Machine-learning estimates, not calculations

Crystal; Functional; Remark; Work of separation [J/m²]
Ta(110)/Ba2PdF6(100); ML-predicted r2SCAN+rVV10; this method failed a lab check: work of separation; 1.7
YPtSb(110)/K2SiF6(110); ML-predicted r2SCAN+rVV10; -; 0.42
Sb(0001)/tetragonal HfO2(100); ML-predicted r2SCAN+rVV10; this method failed a lab check: work of separation; 0.51
Ba3MgNb2O9(0001)/SnSb2Te4(0001); ML-predicted r2SCAN+rVV10; -; 0.42
Fd-3m LaPt2(100) on Pm-3m NbRh3(110); ML-predicted r2SCAN+rVV10; -; 4.31
ThOTe(001)/CsAu(110); ML-predicted r2SCAN+rVV10; -; 0.34
V3Ge(100)/TiSi2(111) [Fddd]; ML-predicted r2SCAN+rVV10; -; 3.79
TiAl3(112)/WC(11-20); ML-predicted r2SCAN+rVV10; -; 4.38
LuNiSb(110)/ZrCoBi(110); ML-predicted r2SCAN+rVV10; -; 3.48
Mg(10-10)/CoSn(0001); ML-predicted r2SCAN+rVV10; -; 2.43
ThN(100)/β-W(110); ML-predicted r2SCAN+rVV10; -; 3.26
Sn(100)/C54-structured TiSi2(111) interface; ML-predicted r2SCAN+rVV10; this method has passed no lab check, and failed one on pairs that react; 1.11